Properties predicted by machine learning (not simulated directly).

With an ML model of the study of a defect (r2SCAN, against HSE06's band edges), we obtain for a Se substitutional on P (Se_P) in MgP2 (space group No. 33) (remark: further charges may be stable) an E_f(defect) at E_F = (E_V + E_C)/2 for the most favorable chemical potentials of 1.85 eV. Calculations on amorphous La45Te33Bi22 oxide with ML-r2SCAN+rVV10 (remark: a learned potential made the glass) yield a dens. of 6.29 g/cc. With ML-r2SCAN+rVV10, we obtain for a-Hf0.89Te0.11O2 (remark: a learned potential made the glass) a modulus of elasticity in tension of 133 GPa. With ML-r2SCAN, we obtain for BeAlRhSe4 (space group No. 8) a static dielectric constant of 12.7. With ML-r2SCAN with HSE06 band edges, we obtain for a Si substitutional on O (Si_O) in In3AlO6 (space group No. 148) (under the most favorable growth conditions for the defect) (remark: further charges may be stable) a defect formation energy with E_F halfway between the VBM and CBM of 3.52 eV. Calculations on crystalline IrZrC2 on amorphous ZrO2 with ML-r2SCAN (remark: a learned potential made the glass) yield an unrelaxed W_sep of 2.30 J/m^2. Calculations on Se in the Mo matrix (T = 600 K) with ML-r2SCAN yield a grain boundary segregation free energy of -1.47 eV. Calculations on Mn3Sn2Se10 (space group No. 108) with ML-r2SCAN+rVV10 yield an estimated band gap E_g of 0.00 eV. With ML-r2SCAN+U, we obtain for Lu2NiO5 (space group No. 2) a K_0 of 153 GPa. With ML-r2SCAN, we obtain for the Ce3ReN6 (100) surface (space group No. 36) a surface energy σ of 1.12 J/m^2. Calculations on Os2IrTl (space group No. 63) with ML-r2SCAN yield a K_0 of 145 GPa. With ML-BEEF-vdW, on RPBE's structures, we obtain for the Ta2Mn3Ge (10-10) surface (space group No. 194) a BEEF-vdW adsorption energy of CO of -2.16 eV. With ML-r2SCAN, we obtain for TlInF6 (space group P1) (remark: without LO-TO splitting) a highest optical phonon frequency at Γ of 558 cm⁻¹. With ML-r2SCAN, we obtain for BaIn2Si2 (space group No. 63) a Drude plasma energy ħΩ_p of 2.30 eV. With ML-HSE06, we obtain for a Br substitutional on Se (Br_Se) in Rb2Se2 (space group No. 189) (remark: further charges may be stable) a donor level (1+/0) above E_v of 0.54 eV. Calculations on the H interstitial (H_i) in Zn4SeS3 (space group No. 160) with an ML model of the study of a defect (r2SCAN, against HSE06's band edges) (remark: further charges may be stable) yield an E_f(defect) at E_F = (E_V + E_C)/2 for the most favorable chemical potentials of 2.19 eV. With ML-r2SCAN, we obtain for Be7Si (space group No. 139) an intrinsic resistivity at 300 K of 7.2 μΩ·cm. With ML-r2SCAN+rVV10 with HSE06 band edges, we obtain for the IrTe2/GaTe monolayer contact (remark: this method failed a lab check) an n-type Schottky barrier height of 1.06 eV. Calculations on SrGa2Br6 (space group P42/m) with ML-r2SCAN+rVV10 yield a m_e* of 0.98 m0. With ML-r2SCAN+rVV10, we obtain for NiIn4Se3 (space group No. 1) an estimated band gap E_g of 0.00 eV. With ML-r2SCAN+rVV10, we obtain for an Os(0001) coating on Y2O3(110) (remark: this method failed a lab check) an ideal work of separation of 1.46 J/m^2. With ML-HSE06+SOC, we obtain for an InGaN (25% In)/InGaN (18.75% In) heterostructure (substrate: In0.125Ga0.875N(0001)) (remark: this method failed a lab check) a VBM of In0.25Ga0.75N relative to In0.1875Ga0.8125N of 0.07 eV. With ML-r2SCAN, we obtain for Ba8Sr3Cr2 (space group I41/a) an estimated band gap E_g of 0.00 eV. Calculations on Ti2Ni3PdAl2 (space group No. 115) with ML-r2SCAN, quasi-harmonic to first order yield a mean linear thermal expansion coefficient at room temperature from r2SCAN of 10.9 ppm/K. With ML-r2SCAN, we obtain for Li/S site exchange in LiS2 (space group No. 205) (charge: 0) a close anti-site pair energy of 2.40 eV. With ML-r2SCAN+rVV10 with HSE06 band edges, we obtain for the Pnma BaI2(100)/Fd-3m Si(110) heterointerface, fit 2 a VBM of BaI2 relative to Si of -1.91 eV. With ML-r2SCAN, we obtain for Ir in the Pd matrix (T = 550 K) a grain boundary segregation free energy of -0.14 eV. Calculations on the (01-18) surface of CeTh7O16 (space group R-3m) with ML-r2SCAN yield a surface energy σ of 1.06 J/m^2. With ML-r2SCAN+rVV10, we obtain for a-W0.7Al0.3OxNy (N/(N+O) = 0.33) (remark: a learned potential made the glass) a dens. of 6.60 g/cc. With ML-r2SCAN with HSE06's shift, we obtain for a-Si0.65Al0.26Ge0.09O1.87 (remark: a learned potential made the glass; this method failed a lab check) an estimated optical band gap (Tauc) of 5.84 eV. With ML-r2SCAN, with HSE06's ε∞, we obtain for Sn8O21 (space group P1) a static dielectric constant of 10.8. Calculations on a-Ta0.51Na0.49O1.52 with ML-r2SCAN+rVV10 (remark: a learned potential made the glass) yield a formation energy of -2.76 eV/atom.